# A fitted model's guesses (not simulated directly)

Task: estimate the ML-r2SCAN+U result for BaLaFeTiO6 [F-43m, cubic] (remark: without LO-TO splitting).
Answer: highest Γ-point phonon frequency 754 cm⁻¹

Task: estimate the ML-DFT-r2SCAN result for DyLi2Si2 [P4/nmm, tetragonal].
Answer: bulk modulus 64 GPa

Task: estimate the ML-DFT-r2SCAN result for non-crystalline La0.59Si0.35Ta0.06O0.867N0.578 (remark: a learned potential made the glass).
Answer: form. energy -2.6 eV/atom

Q: What does ML-DFT-r2SCAN give for Ag and Sr on each other's sites in SrAg2F8 [I422] (charge: 0)?
A: The site-exchange energy for two neighboring atoms is 2.9 eV.

Q: What does ML-r2SCAN and r2SCAN+rVV10 give for AlC3NH4I [P-1, triclinic]?
A: The total (electronic + ionic) dielectric constant is 4.1.

Task: estimate the ML-r2SCAN+U result for neutral V_O in SrCe(BO3)2 [R-3, rhombohedral] (O-rich).
Answer: defect formation enthalpy ΔHf 4.9 eV

Q: What does ML-r2SCAN+U give for GdMg30VO32 [P4/mmm] (remark: without LO-TO splitting)?
A: The highest Γ-point phonon frequency is 673 cm⁻¹.

Q: What does ML-r2SCAN+U give for neutral V_Ge in CuGeO3 [P2_1/c, monoclinic] (Ge-rich)?
A: The defect formation enthalpy ΔHf is 8.5 eV.

Task: estimate the ML-DFT-r2SCAN result for Ga3Si2Ag3Ge4N12 [P4nc, tetragonal].
Answer: elastic shear modulus 86 GPa

Task: estimate the ML-DFT-r2SCAN result for non-crystalline 43.9Bi2O3-56.1WO3 (mol%) (remark: a learned potential made the glass).
Answer: static dielectric constant 21

Task: estimate the ML-r2SCAN+rVV10 with HSE06 band edges result for orthorhombic AlInN2(110) [wurtzite (10-10)] grown on orthorhombic CaTiO3(010).
Answer: ΔEv (AlInN2 relative to CaTiO3) 1.3 eV

Task: estimate the ML-DFT-HSE06 result for Ru on Sb's site in PtSiSb [Pbca] (remark: further charges may be stable).
Answer: (−/0) thermodynamic transition level above the valence band edge 0.2 eV

Q: What does ML-DFT-r2SCAN give for TiZn3Si2 [Pmmn, orthorhombic]?
A: The estimated Eg is 0.0 eV.

Q: What does ML-PBEsol + spin-orbit coupling give for HfTaGaC [P6_3mc, hexagonal]?
A: The room-temperature resistivity is 21 μΩ cm.

Q: What does ML-r2SCAN with hybrid band edges give for the a-Al2Mg2O5/ML WS2 interface (remark: a learned potential made the glass; this method failed a lab check)?
A: The electron tunneling barrier is 2.5 eV.

Task: estimate the ML-r2SCAN with HSE06 band edges result for Zr on Ac's site in Ca2AcCuS4 [Cmcm] (remark: further charges may be stable).
Answer: (−/0) thermodynamic transition level above the valence band edge 2.3 eV

Task: estimate the ML-DFT-r2SCAN result for Hf3ZrC4 [Cmmm].
Answer: unscreened plasma frequency 3.4 eV

Task: estimate the ML-DFT-r2SCAN result for HfTa2Pd9 [I4/mmm, tetragonal].
Answer: elastic shear modulus 89 GPa

Q: What does ML-DFT-r2SCAN give for SrLaTcN4 [P2_1/m, monoclinic]?
A: The Tr(κL)/3 of the isotopically pure material at 300 K (BTE, r2SCAN functional) is 2.5 W/m·K.

Q: What does ML-r2SCAN+rVV10 give for amorphous Ga20Ge6Se74 (remark: a learned potential made the glass)?
A: The tensile modulus is 20 GPa.

Q: What does ML-r2SCAN, quasi-harmonic to first order give for Li3Pd2Zn4 [P-3m1]?
A: The mean linear thermal expansion coefficient at 300 K from r2SCAN is 22 ×10⁻⁶ K⁻¹.

Q: What does ML-r2SCAN+U give for RbNiBr3 [P6_3/mmc, hexagonal] (at a temperature of 300 K)?
A: The κL (isotopically pure) is 0.9 W/m·K.

Task: estimate the ML-r2SCAN+rVV10 with HSE06 band edges result for a TiSe2 contact to ML ZrS3 (remark: this method failed a lab check).
Answer: n-type barrier height 0.8 eV

Q: What does ML-r2SCAN with HSE06's shift give for non-crystalline 30.7Al2O3-36.6SiO2-32.7TeO2 (mol%) (remark: a learned potential made the glass; this method failed a lab check)?
A: The estimated Tauc band gap is 4.3 eV.